Surrogate-model predictions

beta-Si3N4 (P63/m), N on Si's site next to Zn on Si's site by surrogate HSE06 (remark: shallow levels aren't counted) => charge-state transition level (−1/−2) referenced to the VBM 2.59 eV
gallium phosphide (GaP), diffusion of gallium-site cadmium via gallium vacancies, -4 charge state by ML-HSE06 => migration barrier 2.14 eV
monoclinic zirconia, Ga$_{O}$-La$_{Zr}$ associate by surrogate HSE06 => pairing energy (Ga$_{O}$[+3] + La$_{Zr}$[−1] → (Ga$_{O}$–La$_{Zr}$)[+2], > 0 is attractive) 1.16 eV
monoclinic gallium oxide, Al$_{Ga}$-Re$_{Ga}$ associate by ML-estimated HSE06 (remark: shallow levels aren't counted) => charge-state transition level (+2/+1) referenced to the VBM 2.48 eV
silicon (Si), Ag$_{Si}$-F$_{i}$ associate by ML-predicted HSE06 => pairing energy (Ag$_{Si}$[0] + F$_{i}$[+1] → (Ag$_{Si}$–F$_{i}$)[+1], > 0 is attractive) 0.76 eV
MgO (Fm-3m), La on Mg's site next to Sc on Mg's site by ML-predicted HSE06 => pairing energy (Fermi level at the valence band maximum, > 0 is attractive) -0.42 eV
ferroelectric orthorhombic hafnium oxide, N$_{O}$-V$_{Hf}$ associate by ML-estimated HSE06 => pairing energy (N$_{O}$[+3] + V$_{Hf}$[0] → (N$_{O}$–V$_{Hf}$)[+3], > 0 is attractive) 5.73 eV
zincblende Si$_{0.5}$Ge$_{0.5}$ (F-43m, cubic), Ag$_{Ge}$-Sb$_{Si}$ associate, chemically ordered alloy by ML-estimated HSE06 (remark: shallow levels aren't counted) => charge-state transition level (0/−1) referenced to the VBM 0.57 eV
ordered Hf$_{0.5}$Zr$_{0.5}$O$_{2}$ (Pc, monoclinic), B$_{Zr}$-Li$_{Hf}$ associate, chemically ordered alloy by ML-estimated HSE06 => pairing energy (Fermi level in the middle of the gap, > 0 is attractive) 0.1 eV
InP (F-43m), Ti migration by the interstitial mechanism, zinc-blende, charge +1 by ML-estimated r2SCAN => migration barrier 1.31 eV
diamond-cubic carbon, Sc$_{i}$ diffusion, +3 charge state by estimated r2SCAN => migration barrier 2.41 eV
ceria (CeO2) (Fm-3m), B on Ce's site next to Zn on Ce's site by surrogate HSE06 => pairing energy (B$_{Ce}$[+1] + Zn$_{Ce}$[0] → (B$_{Ce}$–Zn$_{Ce}$)[+1], > 0 is attractive) 1.26 eV
hexagonal germanium dioxide, Nb$_{Ge}$-N$_{i}$ associate by estimated HSE06 => pairing energy (neutral defects, > 0 is attractive) 2.97 eV
orthorhombic yttrium fluoride, Pt$_{i}$ diffusion, neutral by ML-predicted r2SCAN => migration barrier 1.16 eV
gallium arsenide (GaAs), Fe$_{Ga}$-V$_{As}$ associate by estimated HSE06 (remark: shallow levels aren't counted) => charge-state transition level (0/−1) referenced to the VBM 1 eV
4H-SiC (P63mc), Si on C's site next to interstitial Ni by ML-estimated HSE06 => pairing energy (Si$_{C}$[+1] + Ni$_{i}$[+1] → (Si$_{C}$–Ni$_{i}$)[+2], > 0 is attractive) 1.1 eV
wurtzite GaN (P63mc), S on N's site next to interstitial vanadium (V, which isn't a vacancy) by ML-HSE06 => pairing energy (Fermi level at the conduction band minimum, > 0 is attractive) 0.2 eV
bulk 2H-molybdenum disulfide, W$_{i}$ diffusion, +2 charge state by ML-estimated r2SCAN => migration barrier 1.31 eV
boron nitride (BN) (F-43m, cubic), Se$_{N}$-W$_{B}$ associate by ML-predicted HSE06 => pairing energy (Fermi level at the valence band maximum, > 0 is attractive) -2.07 eV
C54 titanium disilicide, diffusion of silicon-site manganese via silicon vacancies by ML-estimated r2SCAN => migration barrier 1.41 eV
wurtzite beryllium oxide, Cl$_{i}$-Ni$_{i}$ associate by ML-estimated HSE06 (remark: shallow levels aren't counted) => charge-state transition level (+3/+2) referenced to the VBM 2.14 eV
bixbyite indium oxide (Ia-3, cubic), S$_{O}$-Se$_{O}$ associate by estimated HSE06 => pairing energy (S$_{O}$[+2] + Se$_{O}$[+2] → (S$_{O}$–Se$_{O}$)[+4], > 0 is attractive) -0.22 eV
hafnium silicate (HfSiO$_{4}$) (I4$_{1}$/amd, tetragonal), Al$_{Si}$-Ga$_{Hf}$ associate by ML-HSE06 => pairing energy (Fermi level in the middle of the gap, > 0 is attractive) -0.15 eV
rutile tin dioxide, diffusion of tin-site iron via tin vacancies, -4 charge state by ML-predicted HSE06 => migration barrier 2.22 eV